| compound | space group | method | largest clamped film e31f [C/m²] |
|---|---|---|---|
| Ba2Ga2GeO7 | P21 | ML-r2SCAN meta-GGA | 0.227 |